We used a machine-learned model to estimate what the named method would give for every value below; these are not calculations or measurements. Some random noise has been added.

If estimated r2SCAN+rVV10 is used for Pd(001) on PtCoO2(01-12) (delafossite structure) with 1.2e15 B atoms per square centimetre between them (remark: this method has passed no lab check, and failed one on pairs that react), the resulting relaxed separation work is 1.95 J/m².
Estimated r2SCAN+rVV10 puts the work of separation after relaxation for an interface holding N at a coverage of 1/3 ML between In(101) and LiF(110) (rock salt structure) (remark: this method failed a lab check: a work of adhesion's change between two substrates) at 0.54 J/m2.
In this work, the neutral complex binding energy for a defect pair in monolayer MoS2 with a single Mn adatom next to a single Cu adatom at the estimated HSE06 level is 1.4 eV.
If you need the dopant segregation energy (positive if the dopant prefers the semiconductor interior to every interface site) for a single Pd interstitial placed at the TaCr2-on-Si(111) interface (remark: an idealized interface), estimated r2SCAN gives -1.8 eV.
If estimated HSE06 is used for an interstitial H atom bound to the vacancy-centred In4V cluster in Ge, the resulting attachment energy (one extra neutral interstitial joining a neutral cluster, positive if bound) is 1.55 eV.
For reference, the estimated r2SCAN segregation energy (dopant energy at the best interface site minus that inside the semiconductor) for an interface between Zr5Te4 and Si(110) containing an extra vanadium atom between lattice sites (remark: an idealized interface) is about -3.4 eV.
